{"compound": "tetragonal Cs2VI4F2", "space_group": "I4/mmm", "system": "(101)-oriented surface", "method": "an ML model of the study of adsorption in HSE06+D4 (starting from r2SCAN's structures)", "H adsorption energy (HSE06+D4) [eV]": -0.2}
{"compound": "La2Se3", "space_group": "Fddd", "system": "(131) surface", "method": "ML-DFT (r2SCAN)", "r²SCAN ΔE_ads(H) [eV]": 0.9}